Crystal; Symmetry; Case; Functional; Remark; Result
orthorhombic AgLaSrSe3; No. 63; carriers: both; ML-HSE06 with spin-orbit coupling where it matters, averaged at 300 K, over all directions; -; ⟨m_h*⟩ (HSE06) 1.00 m0
MgO(100)/CaPtF6(01-12) interface; -; -; ML-r2SCAN+rVV10; this method failed a lab check; work of separation (WoS) 0.55 J/m^2